ML estimates for possibly hypothetical materials (not first-principles results):

Task: estimate the ML-r2SCAN result for Ag$_{2}$Sn$_{4}$SbPt$_{3}$ [C2, #5].
Answer: bulk modulus K 104 GPa

Q: What does ML-r²SCAN+rVV10 with HSE06 band edges give for the Pt(110)/1L arsenene junction (remark: this method failed a lab check)?
A: The Schottky barrier to the conduction band is 0.88 eV.

Task: estimate the ML-r²SCAN+rVV10 result for CdTe2 [Pna21].
Answer: CBM effective mass 0.51 m_0

Q: What does ML-r²SCAN+rVV10 give for amorphous 62.2In$_{2}$O$_{3}$–10.8Al$_{2}$O$_{3}$–19.8SnO$_{2}$–7.2Ga$_{2}$O$_{3}$ (mol%) (remark: a learned potential made the glass)?
A: The energy of formation ΔE$_{f}$ is -1.96 eV per atom.

Task: estimate the ML-r²SCAN with HSE06 band edges result for a Te-for-Ta substitution (Te$_{\mathrm{Ta}}$) in TaMnRuSn [F$\bar{4}$3m, #216] (remark: further charges may be stable).
Answer: donor level (+/0) above E$_{v}$ 1.04 eV

Q: What does ML-r²SCAN and HSE06 give for Sc$_{2}$GeO$_{5}$ [P$\bar{1}$, #2]?
A: The low-frequency dielectric constant is 12.4.

Q: What does an ML model of a dielectric-dependent hybrid + SOC give for a BiInO$_{3}$/BaZr$_{0.5}$Sn$_{0.5}$O$_{3}$ heterostructure grown on LaAl$_{0.75}$Sc$_{0.25}$O$_{3}$(001) (remark: this method failed a lab check)?
A: The conduction band lineup (second layer measured from the first layer) is 1.77 eV.

Q: What does ML-HSE06 give for Ba$_{5}$(AsO$_{4}$)$_{3}$F apatite?
A: The estimated band gap E$_{g}$ is 6.15 eV.